Task: estimate the ML-r2SCAN+rVV10 with HSE06 band edges result for TiAl(101) on CaO(110) (rock salt structure).
Answer: φBn 1.32 eV

Task: estimate the ML-r2SCAN+rVV10 with HSE06 band edges result for Cu(001) on Sn-ended SrSnO3(010) (orthorhombic perovskite structure).
Answer: φBn 0.92 eV

Task: estimate the ML-r2SCAN+rVV10 with HSE06 band edges result for Ni(001) on Ta3N5(011) (pseudobrookite structure).
Answer: φBn 0.31 eV

Task: estimate the ML-r2SCAN+rVV10 with HSE06 band edges result for Au(001) on a wurtzite-structured BeO(11−20) substrate.
Answer: φBn 5.59 eV

Task: estimate the ML-r2SCAN+rVV10 with HSE06 band edges result for Cr(110) on a rock salt-structured KCl(001) substrate.
Answer: φBn 1.82 eV

Q: What does ML-r2SCAN+rVV10 with HSE06 band edges give for Ru(0001) on a litharge-structured PbO(001) substrate?
A: The φBn is 0.62 eV.

Task: estimate the ML-r2SCAN+rVV10 with HSE06 band edges result for CuZn(110) on a monoclinic tungsten trioxide-structured WO3(010) substrate.
Answer: φBn 0.02 eV

Q: What does ML-r2SCAN+rVV10 with HSE06 band edges give for Li(110) on a β-NaFeO2-structured LiGaO2(100) substrate?
A: The φBn is 0.62 eV.

Task: estimate the ML-r2SCAN+rVV10 with HSE06 band edges result for CuPd(110) on a SiC(10−10) (4H type) substrate.
Answer: φBn 1.86 eV

Q: What does ML-r2SCAN+rVV10 with HSE06 band edges give for La(111) on a rutile-structured SnO2(101) substrate?
A: The φBn is -0.43 eV.

Q: What does ML-r2SCAN+rVV10 with HSE06 band edges give for Al(111) on an orthorhombic perovskite-structured LaScO3(001) substrate?
A: The φBn is 1.71 eV.

Task: estimate the ML-r2SCAN+rVV10 with HSE06 band edges result for Pd(111) on a monoclinic tungsten trioxide-structured WO3(001) substrate.
Answer: φBn 0.35 eV

Q: What does ML-r2SCAN+rVV10 with HSE06 band edges give for Ag(001) on a X1 oxyorthosilicate-structured La2SiO5(100) substrate?
A: The φBn is 2.88 eV.

Q: What does ML-r2SCAN+rVV10 with HSE06 band edges give for In(101) on a rock salt-structured LiF(110) substrate?
A: The φBn is 5.70 eV.

Task: estimate the ML-r2SCAN+rVV10 with HSE06 band edges result for Sc(0001) on a monoclinic tungsten trioxide-structured WO3(010) substrate.
Answer: φBn 0.03 eV

Task: estimate the ML-r2SCAN+rVV10 with HSE06 band edges result for Ti(0001) on a B-type pentoxide-structured Nb2O5(111) substrate.
Answer: φBn 0.33 eV

Q: What does ML-r2SCAN+rVV10 with HSE06 band edges give for Sb(0001) on a zircon-structured ScPO4(100) substrate?
A: The φBn is 2.07 eV.

Q: What does ML-r2SCAN+rVV10 with HSE06 band edges give for Ir(001) on a Hf-terminated orthorhombic perovskite-structured SrHfO3(101) substrate?
A: The φBn is 3.14 eV.

Task: estimate the ML-r2SCAN+rVV10 with HSE06 band edges result for Fe(110) on an olivine-structured BeAl2O4(100) substrate.
Answer: φBn 4.70 eV

Task: estimate the ML-r2SCAN+rVV10 with HSE06 band edges result for Pb(111) on an orthorhombic perovskite-structured LaScO3(010) substrate.
Answer: φBn 2.66 eV

Task: estimate the ML-r2SCAN+rVV10 with HSE06 band edges result for CuAu(101) on an orthorhombic perovskite-structured NaTaO3(010) substrate.
Answer: φBn 0.88 eV

Task: estimate the ML-r2SCAN+rVV10 with HSE06 band edges result for Co(0001) on a fluorite-structured BaF2(111) substrate.
Answer: φBn 3.29 eV

Task: estimate the ML-r2SCAN+rVV10 with HSE06 band edges result for Sc(0001) on BaF2(111) (fluorite structure).
Answer: φBn 1.54 eV

Task: estimate the ML-r2SCAN+rVV10 with HSE06 band edges result for Au(111) on a monoclinic tungsten trioxide-structured WO3(010) substrate.
Answer: φBn 0.19 eV